Estimated by a model fitted to DFT

[surrogate HSE06] sinoite (Si2N2O), 1NN complex of interstitial Mn with a vacancy on the N sublattice: binding energy (positive if they attract) (v_N(+1) + Mn_i(+2) → v_N–Mn_i(+3)) = -0.41 eV